Learned estimates of DFT results for possibly hypothetical materials:

According to ML-HSE06, RbBe2(BO3)I2 in P-1 has a normal-incidence reflectance below the band gap of 0.0611.
According to ML-r2SCAN, RuP2O7 in Pa-3 has a normal-incidence reflectance below the band gap of 0.110.
At the ML-HSE06 level, Ba2TaF9 in C2/c shows a normal-incidence reflectance below the band gap of 0.0428.
According to ML-r2SCAN, RbBa(CO3)F in P1 has a normal-incidence reflectance below the band gap of 0.0488.